| Compound | Symmetry | System | Functional | Phonon frequency below which 50% of the heat is carried [cm^-1] |
|---|---|---|---|---|
| Li₃ScZn₂O₈ | R3̄, #148 | evaluated at temperature T = 300 K | ML-r2SCAN+U | 64 |
| K2MnAs2O6 | P21 | at 300 K | ML-DFT (r2SCAN) | 41 |
| Sn₃As₄ | P4̄3m, #215 | evaluated at temperature T = 300 K | ML-DFT (r2SCAN) | 43 |
| BaZnPF | P4/nmm | at 300 K | ML-DFT (r2SCAN) | 53 |